* CrAuS2 (No. 160): ML-r2SCAN mean electron effective mass 0.64 electron masses
* CdLuCsS3 (No. 63): ML-r2SCAN+rVV10 mean electron effective mass 0.52 electron masses
* double perovskite TiCa2SiO6: ML-r2SCAN mean electron effective mass 1.59 electron masses
* K6O2Te (No. 157): ML-r2SCAN+rVV10 mean electron effective mass 0.38 electron masses
* Na2HgC2O6 (No. 148): ML-r2SCAN mean electron effective mass 0.77 electron masses
* PbUO8Te2 (No. 12): ML-r2SCAN+rVV10 mean electron effective mass 19.3 electron masses
* Al2CaSi2O8 (No. 2): ML-r2SCAN+rVV10 mean electron effective mass 0.49 electron masses
* C4HBr2NO2 (No. 14): ML-r2SCAN mean electron effective mass 5.0 electron masses
* NaRbSO4 (No. 159): ML-r2SCAN mean electron effective mass 0.55 electron masses
* GdRaLiO3 (No. 63): ML-r2SCAN mean electron effective mass 0.62 electron masses
* PrSeF (No. 14): ML-r2SCAN+rVV10 mean electron effective mass 0.96 electron masses
* Rb3Y2ScO6 (C2/m): ML-r2SCAN mean electron effective mass 0.69 electron masses
* Cs2Ag2NpTe4 (C2/m): ML-r2SCAN+rVV10 mean electron effective mass 4.2 electron masses
* CaBa3O4 (No. 221): ML-r2SCAN mean electron effective mass 0.55 electron masses
* Cs2PbHg2S4 (P1): ML-r2SCAN+rVV10 mean electron effective mass 0.71 electron masses
* Rb2VCl8 (C2/m): ML-r2SCAN+U+rVV10 mean electron effective mass 6.3 electron masses
* C9K11NO4Se (No. 4): ML-r2SCAN+rVV10 mean electron effective mass 2.43 electron masses
* CaNbF7 (P21/m): ML-r2SCAN mean electron effective mass 16.0 electron masses
* BiGdS3 (No. 80): ML-r2SCAN mean electron effective mass 0.73 electron masses
* NbLaCa2O6 (No. 148): ML-r2SCAN mean electron effective mass 1.48 electron masses
* K2Zn3Te4 (P21212): ML-HSE06 with spin-orbit coupling where it matters, over all directions mean electron effective mass 0.236 electron masses
* PtFrCl4 (No. 15): ML-r2SCAN+U mean electron effective mass 4.9 electron masses
* zirconolite (Ti2ZrCaO7) (No. 15): ML-r2SCAN mean electron effective mass 4.3 electron masses
* CeLiRbO3 (No. 63): ML-r2SCAN mean electron effective mass 40 electron masses
* NaAsF4 (No. 14): ML-r2SCAN+rVV10 mean electron effective mass 2.28 electron masses
* Zn4TeSe2O (I-42m): ML-r2SCAN mean electron effective mass 0.133 electron masses
* Au2ZrTiO5 (R-3m): ML-r2SCAN+U mean electron effective mass 0.89 electron masses
* PbBa3O4 (No. 217): ML-r2SCAN, without spin-orbit coupling, over all directions mean electron effective mass 0.75 electron masses
* Pr3NS3 (No. 62): ML-r2SCAN mean electron effective mass 0.59 electron masses
* Mg3Tl2Cl8 (No. 12): ML-r2SCAN+rVV10 mean electron effective mass 1.02 electron masses
* Sr2B2SnS7 (P21/m): ML-HSE06 with spin-orbit coupling where it matters, over all directions mean electron effective mass 0.61 electron masses
* RbMg3PdAs3O12 (No. 15): ML-r2SCAN mean electron effective mass 11.3 electron masses